compound  space group  theory  result
C₉H₁₁BrCl₂O₃  P1̄  ML-r2SCAN+rVV10  hole effective mass 9.3 m0
CeNa₃Rh₂Se₆  C2/m  ML-r2SCAN  hole effective mass 10.6 m0
AlF₆RbSr  Imma  ML-r2SCAN  hole effective mass 10.2 m0
B₈EuF₃₂Mg₃  P1  ML-r2SCAN  hole effective mass 48 m0
Al₂Mo₄O₁₅  P1̄  ML-r2SCAN  hole effective mass 15.3 m0
molybdenum trisulfide (MoS₃)  P2₁/c  ML-r2SCAN+rVV10  hole effective mass 1.77 m0
Na₂O₆PbU  Fm3̄m  ML-r2SCAN  hole effective mass 1.57 m0
K₂La₂Se₅Zn  Pnma  ML-r2SCAN+rVV10  hole effective mass 1.30 m0
Hf₂O₅SZr  P2₁/c  ML-r2SCAN+rVV10  hole effective mass 1.08 m0
F₉Lu₄NaNi₂O₄  C2/c  an ML model of a calculation of effective masses (r2SCAN on HSE06's structure, without spin-orbit coupling)  average hole effective mass 6.6 m0
RaCa3Sc6TiO15  C2  ML-r2SCAN  hole effective mass 3.3 m0
C₁₃H₁₁N₃O₃Sb  C2  ML-r2SCAN+rVV10  hole effective mass 8.5 m0
Br₂Cl₂Cs₂Hg  I4/mmm  ML-r2SCAN+rVV10  hole effective mass 1.51 m0
PtPTe  Pbcn  ML-r2SCAN+rVV10  hole effective mass 0.87 m0
ZnWSe2S2  Cc  ML-r2SCAN+rVV10  hole effective mass 0.99 m0
CaMg₃Te₄  P4/mmm  ML-r2SCAN+rVV10  hole effective mass 0.58 m0